Output of a DFT surrogate (not first-principles results)

ML-DFT (r2SCAN) predicts that the (102) facet of tetragonal magnesium hafnate in P4_122, #91 has an ionization energy of 6.3 eV. ML-DFT (r2SCAN) predicts that the (0001) surface of CaTa8CdO22 in R-3m has an ionization energy of 7.4 eV. ML-DFT (PBEsol) gives the (101) facet of tetragonal stannic oxide in I4_1/amd, #141 an ionization energy of 7.7 eV. ML-r²SCAN+rVV10 gives the (001) facet of monoclinic C11H15BINO4 in P2_1, #4 an ionization energy of 5.6 eV. ML-r²SCAN+rVV10 predicts that the (001) facet of monoclinic BaSiTe3 in C2/m, #12 has an ionization energy of 4.8 eV. ML-r²SCAN+rVV10 gives the (110) facet of orthorhombic H4Mn2N2OF2 in Imm2, #44 an ionization energy of 4.7 eV. ML-r²SCAN+rVV10 predicts that the (010) facet of triclinic SrTiSnPbSe3S3 in P-1, #2 has an ionization energy of 5.6 eV. ML-r²SCAN+rVV10 gives the (112) facet of tetragonal Be4S3Se in P-4m2, #115 an ionization energy of 6.5 eV.